Machine-learning estimates, not calculations

| crystal | symmetry | system | functional | remark | result |
|---|---|---|---|---|---|
| alpha-quartz O2Si | #154 | P_Si-Fe_Si associate | estimated HSE06 hybrid DFT | shallow levels aren't counted | transition level (0/-2) below Ec 1.06 eV |
| bixbyite In2O3 | #206 | Mn_i-Sr_In associate | surrogate HSE06 hybrid DFT | shallow levels aren't counted | donor level (+1/0) below Ec 0.2 eV |
| wurtzite AlN | #186 | Zr_Al-Zn_Al associate | ML-HSE06 hybrid DFT | shallow levels aren't counted | donor level (+1/0) below Ec 5.2 eV |
| zircon-type O4SiZr | - | Ni_i-Al_Si associate | ML-predicted HSE06 hybrid DFT | shallow levels aren't counted | double donor level (+2/+1) below Ec 5.53 eV |
| monoclinic HfO2 | - | Si_Hf-As_O associate | ML-estimated HSE06 hybrid DFT | shallow levels aren't counted | transition level (+3/+1) below Ec 3.17 eV |
| β-Ga2O3 | - | O_i-C_O associate | surrogate HSE06 hybrid DFT | shallow levels aren't counted | transition level (+2/0) below Ec 1.14 eV |
| GaInO4Zn | #10 | Sc_Ga-As_O associate, an ordered alloy | ML-predicted HSE06 hybrid DFT | shallow levels aren't counted | double donor level (+2/+1) below Ec 1.63 eV |
| periclase (MgO) | - | Ni_i-Sc_Mg associate | ML-estimated HSE06 hybrid DFT | shallow levels aren't counted | triple donor level (+3/+2) below Ec 4.91 eV |
| monoclinic ZrO2 | P21/c | K on Zr's site next to interstitial O | surrogate HSE06 hybrid DFT | shallow levels aren't counted | transition level (-1/-3) below Ec 3.13 eV |
| corundum (Al2O3) | - | vanadium at an interstitial site paired with nickel at an interstitial site | ML-predicted HSE06 hybrid DFT | shallow levels aren't counted | triple donor level (+3/+2) below Ec 4.78 eV |
| C | Fd-3m | N on C's site next to interstitial F | ML-HSE06 hybrid DFT | shallow levels aren't counted | double acceptor level (-1/-2) below Ec 0.09 eV |
| wurtzite BeO | P63mc | Si on Be's site next to interstitial Fe | surrogate HSE06 hybrid DFT | shallow levels aren't counted | transition level (+4/+3) below Ec 7.15 eV |
| N2OSi2 | #36 | Ge_Si-Ga_O associate | surrogate HSE06 hybrid DFT | shallow levels aren't counted | triple acceptor level (-2/-3) below Ec 0.71 eV |
| 3C-GaP | - | Ti_Ga-F_P associate | estimated HSE06 hybrid DFT | shallow levels aren't counted | donor level (+1/0) below Ec 0.95 eV |
| zircon-type HfO4Si | - | Y_Hf-As_O associate | surrogate HSE06 hybrid DFT | shallow levels aren't counted | double donor level (+2/+1) below Ec 5.21 eV |